Machine-learning estimates, not calculations

Cu(111) on Al-ended Ti2AlC(0001) (211 MAX structure) was studied in surrogate r2SCAN+rVV10 (remark: this method has passed no lab check, and failed one on pairs that react), where its work of separation (WoS) equals 3.21 J m⁻². Ta(100) (Im-3m) deposited on In2Se3(10-10) (P61) was studied in surrogate r2SCAN+rVV10 (remark: this method failed a lab check: work of separation), where its work of interfacial separation equals 2.83 J m⁻². Sr2ZnN2(110) (I4/mmm) deposited on CsO(011) (Immm) was studied in surrogate r2SCAN+rVV10, where its work of interfacial separation equals 0.27 J m⁻². SrHg(110) (Pm-3m) deposited on Cu2GeSe3(010) (Cc) was studied in surrogate r2SCAN+rVV10 (remark: this method failed a lab check: work of separation), where its work of interfacial separation equals 1.83 J m⁻². Within surrogate r2SCAN+rVV10, the Ru(0001)/CrB-structured YSi(111) interface (remark: this method has passed no lab check, and failed one on pairs that react) is found to have a work of separation (WoS) of 3.56 J m⁻². Within surrogate r2SCAN+rVV10, CuGaS2(101) (I-42d) deposited on SnO2(100) (P42/mnm) is found to have a work of interfacial separation of 1.11 J m⁻². Within surrogate r2SCAN+rVV10, CaSnO3(010) (Pnma) deposited on SrZn2P2(10-11) (P-3m1) is found to have a work of interfacial separation of 1.34 J m⁻². Within surrogate r2SCAN+rVV10, Na2O(111) (Fm-3m) deposited on Bi4O7(010) (P-1) is found to have a work of interfacial separation of 1.28 J m⁻². Nb3Au(100) (Pm-3n) deposited on CuScO2(11-20) (P63/mmc) was studied in surrogate r2SCAN+rVV10 (remark: this method failed a lab check: work of separation), where its work of interfacial separation equals 2.17 J m⁻². Within surrogate r2SCAN+rVV10, SrTl(100) (Pm-3m) deposited on Cr(110) (Im-3m) is found to have a work of interfacial separation of 2.32 J m⁻². Ga(001) (Cmce) deposited on ScB2(10-11) (P6/mmm) was studied in surrogate r2SCAN+rVV10, where its work of interfacial separation equals 2.27 J m⁻². VNi3(101) (I4/mmm) deposited on BaAgSb(11-20) (P63/mmc) was studied in surrogate r2SCAN+rVV10 (remark: this method failed a lab check: work of separation), where its work of interfacial separation equals 2.5 J m⁻². RuAl(100) (Pm-3m) deposited on LaRh2(111) (Fd-3m) was studied in surrogate r2SCAN+rVV10, where its work of interfacial separation equals 3.67 J m⁻². Within surrogate r2SCAN+rVV10, Mn2Au(001) (I4/mmm) deposited on ScSi(111) (Cmcm) is found to have a work of interfacial separation of 2.61 J m⁻². Within surrogate r2SCAN+rVV10, TaSb2(10-1) (C2/m) deposited on Ni2Si(001) (Pnma) is found to have a work of interfacial separation of 2.47 J m⁻². CuAu(101) on Ta-ended TaN(10−12) (tungsten carbide structure) was studied in surrogate r2SCAN+rVV10 (remark: this method has passed no lab check, and failed one on pairs that react), where its work of separation (WoS) equals 3.58 J m⁻².